Estimates for ideal, clean interfaces

compound  theory  remark  W$_{sep}$ [J/m²]
P6322 Ni3N(0001) on Fddd RuAl2(001)  estimated r2SCAN+rVV10  this method failed a lab check: work of separation  4.65
Pd(111) on BaSO4(100) (baryte structure)  estimated r2SCAN+rVV10  this method failed a lab check: a work of adhesion's change between two substrates  0.59
CsS(011) covered by ThO$_2$(110)  estimated r2SCAN+rVV10  -  0.6
AgGaTe$_2$(101) covered by TiW(110) [bcc (110)]  estimated r2SCAN+rVV10  this method failed a lab check: work of separation  2.27
AgInSe$_2$(110) covered by KYS$_2$(10$\bar{1}$4)  estimated r2SCAN+rVV10  -  0.52
Co$_2$MnGe(110) covered by V$_3$Sn(110)  estimated r2SCAN+rVV10  -  5.01
Si(100) covered by ErMg(100)  estimated r2SCAN+rVV10  this method failed a lab check: work of separation  3.86
P63/mmc NiAs(10-10) on Fm-3m HfC(100)  estimated r2SCAN+rVV10  -  1.31
HfRu(100) covered by ScPt$_3$(100)  estimated r2SCAN+rVV10  -  5.73
BaCu$_4$S$_3$(010) covered by Nb$_2$C(100)  estimated r2SCAN+rVV10  this method failed a lab check: work of separation  2.06
Fm-3m Ag(111) on Immm LiC(101)  estimated r2SCAN+rVV10  this method failed a lab check: work of separation  0.54
Ca(111) on V$_2$C(110) (ζ-Fe2N structure)  estimated r2SCAN+rVV10  this method has passed no lab check, and failed one on pairs that react  2.27